Formula	Space group	Case	Functional	Remark	Result
trigonal HfTaAlP (01-12) surface	P-3m1	-	ML-r2SCAN	-	vacuum work function 4.14 eV
tetragonal Ti2VMo5	I4/mmm	-	ML-r2SCAN	-	plasma frequency ω_p 6.98 eV
double-layer Ni3SiTe6	-	-	ML-r²SCAN+rVV10	this method failed a lab check	work of separation 0.456 J/m2
monoclinic ZrV3N3 (201) surface	Cm	-	ML-PBEsol	-	surface energy σ 2.19 J/m2
monoclinic Zn3TeSe2	Cc	Te antisite on the Zn site (Te(Zn))	ML-DD-RSH-CAM	further charges may be stable	charge-state transition level (0/-) referenced to the VBM 1.93 eV
Zn2SnO4(010) [spinel (110)] deposited on ScAl3(111)	-	-	ML-r²SCAN+rVV10	this method failed a lab check	work of separation 3.18 J/m2
Lu3Cr on amorphous ZrO2	-	-	ML-r2SCAN	a learned potential made the glass	unrelaxed interfacial separation energy per unit area 4.64 J/m2
bilayer Na3TeO3(OH)	-	-	ML-r²SCAN+rVV10	this method failed a lab check	work of separation 0.332 J/m2
orthorhombic NbVGaTcPd3	Pmmm	-	ML-r2SCAN	-	modulus of rigidity 78 GPa
orthorhombic Cs3CdI5	Pnma	-	ML-r²SCAN+rVV10	-	effective mass of holes 3.4 m₀
orthorhombic VFeCoPt (112) surface	Pmmm	-	an ML model of the study of adsorption in HSE06+D4 (starting from r²SCAN+rVV10's structures)	-	HSE06+D4 adsorption energy of oxygen -1.34 eV
MoSi2(101)/NaMgAs(001) interface	-	-	ML-r²SCAN+rVV10 with HSE06 band edges	this method failed a lab check	electron barrier height 1.15 eV
orthorhombic La2TiO5	-	Mn incorporated on the La sublattice (Mn(La))	ML-DD-RSH-CAM	further charges may be stable	charge-state transition level (+/0) referenced to the VBM 1.80 eV
GaAsSb (37.5% Sb)/Al0.375Ga0.625As0.8125Sb0.1875 interface, (110) orientation, at the in-plane lattice constant of GaAs	-	-	ML-HSE06 + SOC	this method failed a lab check	CBO (second layer − the first layer) 0.17 eV
trigonal Be2ZnBi3Te3S5	P3m1	-	ML-G0W0 with spin-orbit coupling	-	estimated band-gap energy 0.58 eV
β-Ga2O3/β-Al0.75In0.5Ga0.75O3 interface, (−201) orientation, at the in-plane lattice constant of β-Al1.5In0.5O3	-	-	an ML model of a dielectric-dependent hybrid + SOC	this method failed a lab check	CBO (second layer − the first layer) 0.26 eV
tetragonal Nb3In7 (110) surface	I4/mmm	-	ML-r2SCAN	-	ΔE_S* (r2SCAN) -2.30 eV
Zn-W-Ge-O glass (cation ratio Zn:W:Ge = 70:17:13)	-	-	ML-r²SCAN+rVV10	a learned potential made the glass	elastic modulus 73 GPa
Ge-Si-Ba-O glass (cation ratio Ge:Si:Ba = 45:44:11)	-	-	ML-r²SCAN with HSE06's shift	a learned potential made the glass; this method failed a lab check	estimated Tauc optical gap 5.24 eV
orthorhombic CdBeSe2 (010) surface	Pmn21	from the bulk band edges	ML-HSE06	-	E_vac − E_VBM 6.03 eV
Si29.5Ta5.6O48.7N16.2 glass	-	-	ML-r²SCAN+rVV10	a learned potential made the glass	per-atom formation energy -2.41 eV atom⁻¹
arsenic-selenium-sulfur glass (47 at.% As, 32 at.% Se and 21 at.% S)	-	-	ML-r²SCAN+rVV10	a learned potential made the glass	density 4.00 g/cm³
orthorhombic K2TlGdO4	Fmmm	-	ML-r²SCAN+U	-	formation energy -2.06 eV atom⁻¹
NiSO3	Pc	-	ML-r2SCAN	-	average electron effective mass 10.2 m₀